Estimates, from a fitted model

For each compound: ML-estimated static dielectric constant; ML-estimated fundamental band gap [electron volts]; ML-estimated highest zone-centre phonon frequency [cm-1]; ML-estimated high-frequency dielectric constant; ML-estimated total thermal conductivity [W/(m K)]
Sr$_{2}$MnGe$_{2}$S$_{7}$: 9.8 2.88 456 4.9 1.16
Y$_{2}$SiS$_{5}$: 12.7 2.83 553 6.1 1.96
Ba$_{0.7}$Eu$_{0.3}$O: 31.0 2.04 265 4.9 1.60
Hf$_{3}$GeO$_{8}$: 18.9 5.67 772 4.4 4.01
Br$_{0.05}$I$_{0.95}$: 5.3 1.20 203 7.3 0.61
Sr$_{2}$GdNbO$_{6}$: 31.6 3.98 763 4.4 2.25
La0.7Bi0.3NbCu0.007V0.006O4.022: 39.6 3.49 864 5.0 1.39
Fd$\bar{3}$m Na$_{0.78}$Ag$_{1.22}$MoO$_{4}$: 8.5 3.30 859 3.9 1.18
CaGd$_{0.25}$Ta$_{2}$Bi$_{1.75}$O$_{9}$: 65 4.15 885 5.2 1.24
Er$_{3}$In$_{5}$O$_{12}$: 12.0 3.69 661 3.8 6.7
BiNbCu$_{0.0049}$Na$_{0.0021}$V$_{0.006}$O$_{4.022}$: 51 3.07 895 5.7 1.52
ScNb$_{3}$Pb$_{3}$O$_{12}$: 81 3.47 877 5.8 1.03
Al0.9In0.1N: 9.7 4.96 795 4.3 18.9
H$_{6}$O$_{2}$S$_{2}$Te: 6.8 3.16 2573 3.5 1.02
RbBa$_{4}$Sb$_{3}$O$_{12}$: 19.2 3.61 777 3.7 1.79
Os$_{0.94}$Ru$_{0.06}$Cl$_{4}$: 4.92 1.40 452 5.1 2.13
La$_{0.14}$Sr$_{0.86}$CdO$_{3}$: 16.5 3.09 711 3.9 1.37
GaH3: 6.3 5.73 2539 3.4 6.0
DyNbSn$_{3}$W$_{2}$O$_{14}$: 34.4 2.59 915 5.3 1.56
Ba4EuHfNbS10: 24.1 1.33 423 6.2 0.71
Be$_{0.2}$Mg$_{0.8}$O: 9.8 7.81 683 3.0 17.2
Li8N2O: 10.4 2.81 709 4.0 4.24
Ba$_{3}$YNb$_{3}$O$_{12}$: 43.0 4.03 853 4.4 1.03
SrHf$_{0.4}$Ti$_{0.6}$O$_{3}$: 79 3.37 804 4.7 4.94